According to ML-r²SCAN with HSE06 band edges, a Gd3Si5/In2AsP(001) Schottky junction (remark: this method failed a lab check; 4f levels left out) has a Schottky barrier to the conduction band of -0.25 eV. At the ML-r²SCAN with HSE06 band edges level, an AuGa/Si(111) Schottky junction, with Ge segregated at the interface (remark: this method failed a lab check) shows a Schottky barrier to the conduction band of 0.68 eV. According to ML-r²SCAN with HSE06 band edges, a Ru2P/CdZnTe2(001) Schottky junction (remark: this method failed a lab check) has a Schottky barrier to the conduction band of 0.82 eV. At the ML-r²SCAN with HSE06 band edges level, a HfGe2/GaAs(001) Schottky junction (remark: this method failed a lab check) shows a Schottky barrier to the conduction band of 0.64 eV. At the ML-r²SCAN with HSE06 band edges level, an Au3Cu/ZnO(0001) Schottky junction (remark: this method failed a lab check) shows a Schottky barrier to the conduction band of 0.18 eV. At the ML-r²SCAN with HSE06 band edges level, a TaN/SiGe(110) Schottky junction (remark: this method failed a lab check) shows a Schottky barrier to the conduction band of 0.77 eV. According to ML-r²SCAN with HSE06 band edges, a Cu2Sb/GaN(0001) Schottky junction (remark: this method failed a lab check) has a Schottky barrier to the conduction band of 0.82 eV. According to ML-r²SCAN with HSE06 band edges, a Ta2C/c-BN(110) Schottky junction (remark: this method failed a lab check) has a Schottky barrier to the conduction band of 3.09 eV.